Estimates, from a fitted model

Columns: ML-estimated c lattice parameter [Å]; ML-estimated thermal conductivity λ [W/(m K)]; ML-estimated volume per atom [Å³]
Hf3P (I-4): 5.8 3.1 19.12
Cs3La2Br9 (R-3c): 13.9 0.49 38.5
BaSO2 (R-3m): 9.4 2.0 18.36
Sr2MgN2 (I4/mmm): 11.6 2.9 19.34
La6.9Y0.1Mo7O30 (R-3): 11.2 2.2 13.49
Li0.2Cu1.8PbBr4 (P-42m): 9.0 0.50 27.9
GaSn3As5 (P63/mcm): 11.5 7.9 24.3
Sr2SeP (P4/nmm): 12.7 2.0 29.9
ZnInAsO (P4/nmm): 11.5 3.8 18.46
Te3Co4 (R-3): 6.7 2.2 17.74
BaTiTe (P4/nmm): 9.2 1.4 31.4
CeYbH4 (P4/mmm): 5.8 4.3 12.91
YbAl3Ir (I4mm): 10.2 17 17.72
EuMgTeO (P4/nmm): 10.2 2.3 21.9
P2PrRu3 (P6/mmm): 4.39 12 15.84
Nd0.88Sr0.12NiO2 (P4/mmm): 9.0 2.8 12.56
Pr0.54Ca1.46CoO4 (I4/mmm): 14.4 2.5 12.35
CeHg2Cu9 (P63/mmc): 8.7 29 14.69
PrCo2Zn2 (I4/mmm): 9.6 16 16.94
Ag3In0.99Ce0.01F6 (I4/m): 8.5 0.9 14.84
K2Ge7Ni12 (P-6): 4.84 14 14.01
K0.92Rb0.08TaO3 (R3c): 7.8 7.5 12.90
Ba0.1O3Pb0.9Ti (P4mm): 4.38 2.3 12.96
CdHg(OCN)4 (I-4): 8.6 1.6 14.80
Ta0.0785Nb0.9025B2 (P6/mmm): 3.56 80 8.97
Fe5Si0.9Ge0.1B2 (I4/mcm): 10.3 13 9.94
SmCu0.4Ca0.6SeF (P4/nmm): 11.9 1.7 19.74
MgO2 (R-3m): 9.1 15 9.46
CsSn0.1Ge0.9Cl3 (R3m): 12.0 0.50 32.2
Lu0.9Dy0.1VO4 (I41/amd): 6.4 7.0 12.95
Zr2PN2 (I4/mmm): 11.6 13 13.87
Gd0.89La0.11FeGeH (P4/nmm): 8.0 2.6 15.14